Estimates for ideal, clean interfaces

When a film of Cs(111) (Im3̄m) on MoSe₂(0001) (P6₃/mmc) is calculated with ML-r²SCAN+rVV10 (remark: this method failed a lab check: work of separation), the work of separation (WoS) is 0.53 J/m^2.